At the ML-r2SCAN meta-GGA level, tetragonal Ag2 Al6 Ca1 [P4/mmm] shows an absorption cross section per unit volume of a small sphere in water from 400 to 700 nm of 7.53 μm²/μm³.
At the ML-r2SCAN meta-GGA level, tetragonal Nb2 Sn1 [I4/mmm] shows an absorption cross section per unit volume of a small sphere in water from 400 to 700 nm of 11.0 μm²/μm³.
At the ML-r2SCAN meta-GGA level, tetragonal Ag1 Mg1 Nb2 Ta2 W2 [P4/mmm] shows an absorption cross section per unit volume of a small sphere in water from 400 to 700 nm of 12.5 μm²/μm³.
According to ML-r2SCAN+rVV10, NbNiAs2 [Cmcm] has an absorption cross section per unit volume of a small sphere in water from 400 to 700 nm of 12.3 μm²/μm³.